Estimates for ideal, clean interfaces

1. Ir(111) on YSi(111) (CrB structure): estimated r²SCAN+rVV10 (remark: this method has passed no lab check, and failed one on pairs that react) work of separation W_sep 3.98 J/m2
2. RuB2(100) [Pmmn] deposited on BaNiF6(11-20) [R-3m]: estimated r²SCAN+rVV10 (remark: this method failed a lab check: work of separation) work of separation W_sep 2.26 J/m2